formula; space group; theory; electronic permittivity
KNi2Al2SbSi2O12; C2; ML-r²SCAN+U and HSE06; 2.73
Gd12In6Ga4Ru2O41; P1; ML-r²SCANh; 5.31